Formula; Symmetry; Case; Functional; Remark; Result
amorphous Ti79Ge21 oxide; -; -; ML-r2SCAN with HSE06's shift; "a learned potential made the glass; this method failed a lab check"; predicted Tauc optical gap 4.12 eV
O solute in Cu at 750 K; -; -; ML-r2SCAN; -; Gibbs energy of GB segregation -0.81 eV
tetragonal LaZnTi2; P4/mmm; neutral point defect v(Ti), Ti-rich conditions; ML-r2SCAN+U; -; formation enthalpy 1.40 eV
monoclinic Br9H13ClO3; P21; -; ML-HSE06; -; predicted energy gap 2.16 eV
trigonal Ba2SrO3; P-3m1; neutral point defect v(O), O-rich conditions; ML-r2SCAN+U; -; formation enthalpy 6.13 eV
HgCdS2; Pna21; In on Cd's site; ML-HSE06; further charges may be stable; trap level E_t − E_v (+/0) 1.32 eV
tetragonal Ba4As2Se (001); I-42d; from the bulk band edges; ML-r2SCAN; -; E_vac − E_VBM 3.16 eV
Fm-3m Xe(100) on Fm-3m RbBr(100); -; -; ML-r2SCAN+rVV10 with HSE06 band edges; -; valence band discontinuity ΔE_v (positive if higher in Xe) -1.52 eV
monoclinic ZnSc2CrO6; C2/c; -; ML-r2SCAN+U; -; hole effective mass 6.2 m₀
CrPa10ZrAsTe15; Pm; (001) surface; an ML model of the study of adsorption in HSE06 (starting from r2SCAN's structures); -; N adsorption energy (HSE06) -1.58 eV
orthorhombic K2BaCo; Pmmn; -; ML-r2SCAN, from the Fermi surface; -; mean plasma energy ħω_p 1.81 eV
trigonal La2Y2O5(O2); P-3m1; point defect Fe(La); ML-r2SCAN with HSE06 band edges; further charges may be stable; trap level E_t − E_v (0/−) 2.66 eV